Neither calculated nor measured, every value below is a machine-learned model's estimate of what the named method would find. Some random noise has been added.

This section concerns Co(0001) on rhombohedral oxyfluoride-type YOF(0001) with N at 2/3 monolayer coverage trapped beneath the film (remark: not checked against measurements), whose separation energy per unit area (after relaxation, impurity kept on the side that minimizes the energy) in estimated r2SCAN is 0.3 J/m2.
Going by estimated r2SCAN+rVV10, the relaxed separation work for an overlayer of Ru(0001) on rock salt-type TaN(001) with 4.2 atoms of H per square nanometre at the buried interface (remark: this method has passed no lab check, and failed one on pairs that react) should be about 3.3 J/m².
Estimated r2SCAN relaxed work of separation (impurity left on the energetically preferred surface) for the Ru(0001)/PbO(001) (litharge structure) boundary decorated with 0.47 ML of F (remark: not checked against measurements): 0.72 J/m2.
For a system consisting of an interface holding F at a coverage of 1/4 ML between RuAl(110) and rock salt-type VC(001) (remark: this method has passed no lab check, and failed one on pairs that react), the estimated r2SCAN+rVV10 work of separation (relaxed separated slabs minus the joined interface, per unit area, with the impurity on its preferred side) is 1.1 J/m².
